Estimated by a model fitted to DFT

With surrogate DFT-HSE06, we obtain for interstitial Li paired with substitutional S in Ge a binding energy (positive if they attract) (S_Ge(0) + Li_i(+1) + 2 e⁻ → S_Ge–Li_i(-1)) of 0.65 eV.
Calculations on a N-on-O substitution paired with a Mn-on-Hf substitution in monoclinic HfO2 (P2_1/c, monoclinic) with estimated DFT-HSE06 (remark: shallow levels aren't counted) yield a transition level above valence band (-1/-2) of 2.43 eV.
Calculations on Mn_i diffusion in MgO (singly positive) with ML-estimated DFT-r2SCAN yield a migration barrier of 0.39 eV.
With surrogate DFT-HSE06, we obtain for substitutional N paired with substitutional Ag in Si a binding energy (positive if they attract) (Fermi level at the valence band's top) of 1.44 eV.
Calculations on a Ge interstitial paired with an O-on-Ge substitution in zinc-blende SiGe (ordered arrangement of the alloy atoms) with ML-estimated DFT-HSE06 yield a binding energy (positive if they attract) (O_Ge(0) + Ge_i(0) → O_Ge–Ge_i(0)) of 2.82 eV.
With estimated DFT-r2SCAN, we obtain for Ru migration by the interstitial mechanism in InGaAs2 (P-4m2) (ordered zinc-blende, charge +3) a migration barrier of 1.09 eV.
With ML-predicted DFT-HSE06, we obtain for a Sn-on-Al substitution paired with a Cd-on-Al substitution in AlN a binding energy (positive if they attract) (Cd_Al(-1) + Sn_Al(-1) → Cd_Al–Sn_Al(-2)) of -0.27 eV.
With ML-estimated DFT-HSE06, we obtain for interstitial vanadium paired with a Ti-on-Al substitution in α-Al2O3 (R-3c, rhombohedral) a binding energy (positive if they attract) (Ti_Al(0) + vanadium_i(+2) → Ti_Al–vanadium_i(+2)) of 0.52 eV.
Calculations on a Re-on-Ti substitution paired with a La-on-Sr substitution in tetragonal TiSrO3 (I4/mcm, tetragonal) with ML-predicted DFT-HSE06 yield a binding energy (positive if they attract) (La_Sr(+1) + Re_Ti(-1) → La_Sr–Re_Ti(0)) of -0.01 eV.
With ML-DFT-HSE06, we obtain for Ti_i diffusion in HfSiO4 (I4_1/amd, tetragonal) (zircon-type, triply positive) a migration barrier of 0.62 eV.
With ML-estimated DFT-HSE06, we obtain for a N-on-Si substitution paired with a Li-on-C substitution in 4H-SiC (remark: shallow levels aren't counted) a transition level above valence band (+1/0) of 0.87 eV.
With surrogate DFT-HSE06, we obtain for S on O's site next to a vacancy of O in monoclinic ZrO2 (P21/c) a binding energy (positive if they attract) (between neutral defects) of 0.26 eV.
With surrogate DFT-HSE06, we obtain for a N-on-O substitution paired with a B-on-Ge substitution in tetragonal GeO2 (remark: shallow levels aren't counted) a transition level below conduction band (-1/-2) of 0.74 eV.
With ML-estimated DFT-HSE06, we obtain for interstitial Li paired with a C-on-Y substitution in bixbyite Y2O3 (remark: shallow levels aren't counted) a transition level above valence band (0/-2) of 4.24 eV.
With ML-DFT-HSE06, we obtain for Ag on In's site next to Ta on In's site in bixbyite In2O3 (Ia-3) a binding energy (positive if they attract) (Ag_In(-2) + Ta_In(+2) → Ag_In–Ta_In(0)) of 1.76 eV.
With surrogate DFT-r2SCAN, we obtain for diffusion of the P_Zn-V_Zn complex in ZnO (singly positive) a migration barrier of 2.6 eV.
Calculations on diffusion of the Ag_C-V_C complex in TaC (Fm-3m, cubic) (rock-salt) with ML-predicted DFT-r2SCAN yield a migration barrier of 4.2 eV.
With surrogate DFT-HSE06, we obtain for P_i diffusion in ZnSe (net charge +5) a migration barrier of 2.24 eV.
With estimated DFT-HSE06, we obtain for Mn on Ga's site next to Si on Ga's site in InGaZnO4 (P2/m) (an ordered alloy) a binding energy (positive if they attract) (Mn_Ga(+1) + Si_Ga(+1) → Mn_Ga–Si_Ga(+2)) of -0.19 eV.
With estimated DFT-r2SCAN, we obtain for Se_i diffusion in CaF2 (Fm-3m, cubic) (fluorite-type, doubly positive) a migration barrier of 1.62 eV.
With ML-DFT-HSE06, we obtain for a Hf monovacancy paired with an O-on-Hf antisite defect in ZrHfO4 (Pc, monoclinic) (ordered arrangement of the alloy atoms) a binding energy (positive if they attract) (O_Hf(0) + v_Hf(-1) → O_Hf–v_Hf(-1)) of 1.12 eV.
With estimated DFT-HSE06, we obtain for interstitial Cl paired with a Li-on-Ga substitution in GaN a binding energy (positive if they attract) (Li_Ga(-1) + Cl_i(+1) → Li_Ga–Cl_i(0)) of 2.18 eV.
With ML-DFT-HSE06, we obtain for an Y-on-Zr substitution paired with a C-on-O substitution in ZrSiO4 (I4_1/amd, tetragonal) (remark: shallow levels aren't counted) a transition level above valence band (+5/+3) of 1.99 eV.
Calculations on an O monovacancy paired with a Ca-on-Ga substitution in monoclinic Ga2O3 with ML-predicted DFT-HSE06 (remark: shallow levels aren't counted) yield a transition level above valence band (+1/-1) of 3.27 eV.